Surrogate-model predictions

At the estimated r2SCAN+rVV10 level, Pm-3m PrB6(111) on I4/mmm VNi3(112) shows an interface separation energy of 3.24 J/m^2.